Every entry in this file is a machine-learned estimate of what the listed functional would return, not a calculated or measured result. Some random noise has been added.

ML-estimated HSE06 predicts the pair binding strength (energy by which the neutral pair lies below its separate neutral constituents) for one As atom in place of a host Mo atom and an added Zn atom on top of the layer side by side in monolayer MoS2 to be about 2.9 eV.
Density functional theory with ML-estimated r2SCAN puts the segregation energy for an interface between amorphous Dy2O3 and SiGe(001) containing the Bi-on-Si substitution (remark: an idealized interface; a learned potential made the glass) at about -0.50 eV.
At the ML-estimated r2SCAN level, the best-site segregation energy for Mg substituting for Si in the interfacial region of TiAl2/Si(111) (remark: an idealized interface) is -3.8 eV.
With exchange and correlation described by ML-estimated r2SCAN, the segregation energy (minimum dopant energy over interface sites minus its energy within the semiconductor) for the F_i defect sitting between the Pt film and the Ge(111) surface (remark: an idealized interface) is about -0.7 eV.
Going by ML-estimated r2SCAN, the segregation energy per dopant atom for an interstitial Ni atom at an interface site in the TiSi/SiGe(001) stack (remark: an idealized interface) should be about -2.3 eV.
The ML-estimated r2SCAN number for the best-site segregation energy of TiNi (relaxed from COD 9010010) on SiGe(110) with Sn substituting for Si at the interface (remark: an idealized interface) is -0.8 eV.
Within ML-estimated r2SCAN, the impurity-modified work of separation for the Cu(001)-on-ζ-Fe2N-type Mo2C(111) interface carrying a sheet density of 6.1e14 O atoms per cm² (remark: not checked against measurements) comes to 1.2 J/m2.
With the ML-estimated HSE06 functional, the attachment energy (one extra neutral interstitial joining a neutral cluster, positive if bound) for one Ta atom in an interstitial position attached to a single Ge3V defect in silicon works out to 2.51 eV.
The ML-estimated r2SCAN data give the interface segregation energy for the Mn_i defect at the interface of MoN on Si(001) (remark: an idealized interface) as -1.0 eV.
Question: For an interface holding H at 1/4 monolayer coverage between Pd(111) and C-ended tungsten carbide-type WC(0001) (remark: this method has passed no lab check, and failed one on pairs that react), what is the separation energy per unit area (after relaxation, impurity kept on the side that minimizes the energy) in ML-estimated r2SCAN+rVV10? Answer: 3.8 J/m2.
Result for a single Li interstitial as a nearest neighbour of the S_i defect in SiC (P63mc), ML-estimated HSE06 level, binding energy (separated minus paired, all defects neutral): about 2.3 eV.
Note on substitutional Co on the C site next to F on the C sublattice in diamond: neutral complex binding energy with ML-estimated HSE06 is about 5.56 eV.
The entry for substitutional N on the Te site and one Ge atom in place of a host Zn atom side by side in ZnTe records the ML-estimated HSE06 neutral-pair binding energy as 2.3 eV.
ML-estimated r2SCAN | an overlayer of Au(111) on fluorite-type SrF2(111) with an amount of B equivalent to 0.85 ML at the buried interface (remark: not checked against measurements) | relaxed work of separation (impurity left on the energetically preferred surface) | 0.1 J/m2
Q: What is the ML-estimated r2SCAN+rVV10 relaxed work of separation (cost per unit area of detaching the film, with the impurity on the more favourable face) for a layer of Ce(001) on a substrate of Zr-ended aluminium diboride-type ZrB2(0001) with 4.8 atoms of Mn per square nanometre sandwiched between them (remark: this method has passed no lab check, and failed one on pairs that react)? A: about 3.1 J/m2.
The overall binding energy obtained with ML-estimated HSE06 for the vacancy-dopant cluster InB2V in Si (remark: all defects neutral) is 3.43 eV.
With ML-estimated HSE06, the incremental binding energy (separate cluster and interstitial minus the combined complex, all neutral) for the vacancy-dopant cluster Sb4V in Ge (Fd-3m) with one H atom in an interstitial position attached is 0.81 eV.
Turning to Ru(0001) on B-ended aluminium diboride-type HfB2(0001) with Ti at 0.44 monolayer coverage where the two meet (remark: not checked against measurements), the ML-estimated r2SCAN relaxed work of separation amounts to 3.3 J/m2.
